Estimates for ideal, clean interfaces

Pa-3 PdSb2(100) on Pm-3n Cr3Si(100) by estimated r2SCAN+rVV10 -> work of separation W_sep 2.6 J/m2